# Learned estimates of DFT results for known or invented materials

Br4KNbS (space group C2, no. 5) by ML-HSE06 => estimated electronic band gap 2.57 eV
F5Gd2NaO8S2 (space group P-1, no. 2) by ML-r2SCAN (remark: without LO-TO splitting) => highest optical phonon frequency at Γ 1286 cm-1
Hf2Ti2GaN6 (space group P2/m) by ML-r2SCAN => estimated electronic band gap 0.00 eV
Zn0.75Mg0.25S0.4375Se0.5625/In0.8125Ga0.1875As0.625P0.375 on InP(001) by ML-HSE06 + spin-orbit coupling (remark: this method failed a lab check) => valence band offset of Zn0.75Mg0.25S0.4375Se0.5625 with respect to In0.8125Ga0.1875As0.625P0.375 -0.97 eV
PbSbO2I (space group Cmcm) by ML-r2SCAN => CBM effective mass 0.38 m0
MnSe(100)/SiC2N4(110) heterojunction by ML-r2SCAN+rVV10 with HSE06 band edges => valence band offset of MnSe with respect to SiC2N4 2.29 eV
Mo, dilute La dopant by ML-r2SCAN => solution energy E_sol (elemental solute reference) 3.39 eV
In2S4Sr (space group Fddd, no. 70), missing S atom by ML-DD-RSH-CAM (remark: further charges may be stable) => E(0/-1) - E_VBM 3.57 eV
AgBS2 (space group P21) by ML-r2SCAN => ΔEf -0.31 eV atom⁻¹
30.3In2O3–59.2MgO–10.6B2O3 glass (mol%) by ML-r2SCAN+rVV10 (remark: a learned potential made the glass) => volumetric mass density 4.97 g/cm³
58La2O3–29Al2O3–13Ta2O5 glass (mol%) by ML-r2SCAN (remark: a learned potential made the glass) => formation energy -3.43 eV atom⁻¹
Hf23S77 glass by ML-r2SCAN+rVV10 (remark: a learned potential made the glass) => volumetric mass density 5.09 g/cm³
Sc(0001)–N-ended Ti3AlN(001) (antiperovskite structure) interface by ML-r2SCAN+rVV10 (remark: this method failed a lab check) => work of separation 2.94 J/m^2
Cl11I13In16P8 (space group P1, no. 1) by ML-HSE06 => estimated electronic band gap 2.16 eV
PaCo5H2 (space group Cmmm) by ML-r2SCAN => ΔEf -0.07 eV atom⁻¹
4H-SiC channel with an amorphous Al0.8La0.2O1.5 dielectric by ML-r2SCAN with hybrid band edges (remark: a learned potential made the glass; this method failed a lab check) => conduction band offset (Al0.8La0.2O1.5 relative to 4H-SiC) 1.08 eV
Rb2UBi2Sb2Te3S6 (space group P-1), interstitial Cu by ML-HSE06 (remark: further charges may be stable) => E(+1/0) - E_VBM 1.38 eV
Ba7CaO19Sb6 (space group P-3m1, no. 164) by ML-r2SCAN => hole mass 0.90 m0
AlAs0.3125P0.5Sb0.1875/Ge on GaAs(110) by ML-HSE06 + spin-orbit coupling (remark: this method failed a lab check) => conduction band offset of Ge with respect to AlAs0.3125P0.5Sb0.1875 0.17 eV
O4SnSr2 (space group Imma, no. 74) by ML-r2SCAN => bulk modulus 103 GPa
IrMg2O6Rb (space group P4/mmm, no. 123), (101)-oriented surface by ML-r2SCAN => vacuum work function 4.77 eV
Al2Ba3H6O7Ru2 (space group C2/c, no. 15) by ML-r2SCAN => estimated electronic band gap 1.52 eV
GeMo17Se36 (space group P-6m2) by ML-r2SCAN+rVV10 => shear modulus G 31.6 GPa
Ra3SiS (space group Imma), Ra migration by the interstitial mechanism, charge: 2, path: the easiest by ML-r2SCAN on a learned potential's paths => diffusion energy barrier 0.25 eV